Properties predicted by machine learning for possibly hypothetical materials (not simulated directly).

ML-DFT-r2SCAN predicts that largely disordered Sc3Be on amorphous ZrO2 with 2 O/nm² between them (remark: a learned potential made the glass; this method failed a lab check) has an effective gate work function φ_m,eff of 3.5 eV. ML-DFT-r2SCAN predicts that the Al2O3–crystalline NbYC2 interface, with 2 O/nm² at the interface (remark: a learned potential made the glass; this method failed a lab check) has an effective gate work function φ_m,eff of 3.5 eV. ML-DFT-r2SCAN gives the ZrO2–AlCd interface (remark: a learned potential made the glass; this method failed a lab check) an effective gate work function φ_m,eff of 3.6 eV. ML-DFT-r2SCAN gives the ZrO2–CrFe interface (remark: a learned potential made the glass; this method failed a lab check) an effective gate work function φ_m,eff of 4.2 eV. ML-DFT-r2SCAN gives the Al2O3–Be3Zr interface, with 4.5 O/nm² at the interface (remark: a learned potential made the glass; this method failed a lab check) an effective gate work function φ_m,eff of 3.7 eV. ML-DFT-r2SCAN predicts that crystalline TaWN2 on amorphous HfSiO4 with 2 O/nm² between them (remark: a learned potential made the glass; this method failed a lab check) has an effective gate work function φ_m,eff of 5.5 eV. ML-DFT-r2SCAN gives the HfO2–Tc3Ta interface (remark: a learned potential made the glass; this method failed a lab check) an effective gate work function φ_m,eff of 4.0 eV. ML-DFT-r2SCAN predicts that the ZrO2–CaPt interface, with 4.5 O/nm² at the interface (remark: a learned potential made the glass; this method failed a lab check) has an effective gate work function φ_m,eff of 3.9 eV.